SrMg2In9 (P4/mmm) / ML-DFT-LDA / shear modulus G: 13 GPa
amorphous Sb$_{43}$Si$_{29}$Se$_{21}$Te$_7$ / ML-r2SCAN+D3 (remark: a learned potential made the glass) / per-atom formation energy: 0.0 eV atom⁻¹
V$_2$MnCs$_2$O$_7$ (P4$_2$/mnm, #136) / ML-r2SCAN+U / conduction-band effective mass: 20 mₑ
Y2ZrTi2CrO10 (P21/c) / ML-GGA-PBEsol / bulk modulus B$_0$: 177 GPa
TeSeO$_4$ (1 0 1) (Pbam, #55) / ML-r2SCAN+rVV10 / surface energy per unit area: 0.4 J/m2
Hf$_2$BRuO$_7$ (I$\bar{4}$2m, #121) / ML-r2SCAN+U and HSE06 / low-frequency dielectric constant: 18
Bi$_2$InZn$_2$ (I4/mmm, #139) / an ML model of the bands' velocities (r2SCAN, with PBEsol's spin-orbit correction) / ħω_p (r²SCAN): 6.1 eV
amorphous 85.7La$_2$O$_3$-9.5SiO$_2$-4.8Al$_2$O$_3$ (mol%) / ML-r2SCAN+rVV10 (remark: a learned potential made the glass) / energy of formation ΔE$_f$: -3.6 eV atom⁻¹